Surrogate-model predictions

P-3m1 NiTe2(0001) on Pm-3m TaIr3(100); ML-predicted r2SCAN+rVV10; interfacial work of separation 2.64 J/m^2